Estimated by a model fitted to DFT

crystal & functional & remark & ideal work of separation [J m⁻²] \\
\hline
cubic ZrRu(111)/hexagonal Sc₅Si₃(0001) interface & surrogate r²SCAN+rVV10 & - & 4.52 \\
Pnma HfSi(001) on Pm-3m NdCd(100) & surrogate r²SCAN+rVV10 & - & 2.46 \\
α-CdP₂(100)/orthorhombic LaCrO₃(001) interface & surrogate r²SCAN+rVV10 & - & 1.09 \\
tetragonal TiAl₃(001)/cubic ZrMo₂(100) interface & surrogate r²SCAN+rVV10 & - & 4.25 \\
monoclinic Ag₂SiS₃(001)/cubic CdTe(110) interface & surrogate r²SCAN+rVV10 & - & 0.28 \\
cubic Fe(110)/hexagonal Ba₄Ta₂O₉(0001) interface & surrogate r²SCAN+rVV10 & this method failed a lab check: work of separation & 0.47 \\
cubic PdCu₃(110)/orthorhombic InBr(110) interface & surrogate r²SCAN+rVV10 & this method failed a lab check: work of separation & 1.47 \\
TiSi₂(001) (Cmcm)/orthorhombic Ti₉Se₂(010) interface & surrogate r²SCAN+rVV10 & - & 2.7 \\